| Formula | Space group | Method | Work function Φ [eV] |
|---|---|---|---|
| (101̄)-oriented Sm₂PdAg surface | P2₁/m | ML-GGA-PBEsol | 3.12 |